{"formula": "monolayer GeSe on Pt(100)", "xc": "ML-r2SCAN+rVV10 with HSE06 band edges", "remark": "this method failed a lab check", "Schottky barrier height for electrons [eV]": 0.82}